| crystal | space group | system | functional | remark | result |
|---|---|---|---|---|---|
| film of Rh(001) on Mo-terminated cubic perovskite-type SrMoO3(001) | - | - | ML-r²SCAN+rVV10 | this method failed a lab check | ideal work of separation 2.9 J/m² |
| WC-type MoP(10-10)/tetragonal InBi(001), lattice match 2 | - | - | ML-r²SCAN+rVV10 | this method failed a lab check | ideal work of separation 0.7 J/m² |
| YIn3Ge3Se9S3 | R3c, no. 161 | - | ML-r2SCAN | - | bulk modulus B 32 GPa |
| cubic YMg(100)/TiO2(110) (P42/mnm) | - | - | ML-r²SCAN+rVV10 | this method failed a lab check | ideal work of separation 3.1 J/m² |
| TlAl(BO3)2(10-14) slab | R-3, no. 148 | from the bulk band edges | ML-HSE06 | - | valence band maximum below the vacuum level 8.6 eV |
| In4SbSe8(001) slab | Cm, no. 8 | - | ML-r2SCAN | - | surface energy per unit area 0.1 J/m² |
| Co4Mg3S5(100) slab | P21, no. 4 | - | ML-RPBE | - | adsorption energy of atomic hydrogen at the GGA-RPBE level 0.1 eV |
| bcc Nb(110)/tetragonal CdSnP2(110) | - | - | ML-r²SCAN+rVV10 | this method failed a lab check | ideal work of separation 3.0 J/m² |
| Bi2RuP2 | C2/m, no. 12 | - | ML-r2SCAN | - | ħω_p 3.6 eV |
| Ru2MnAl(100) slab | Fm-3m, no. 225 | - | ML-r2SCAN | - | adsorption energy E_ads of O at the r2SCAN level -1.2 eV |
| ThCdAsN | R-3m, no. 166 | - | ML-HSE06 | - | predicted band-gap energy 1.4 eV |
| fcc Au(111)/cubic TiC(100) | - | - | ML-r²SCAN+rVV10 | this method failed a lab check | ideal work of separation 1.9 J/m² |